## AuBa4K2Pd in No. 111
ML-DFT (r2SCAN) results
bulk modulus: 11 GPa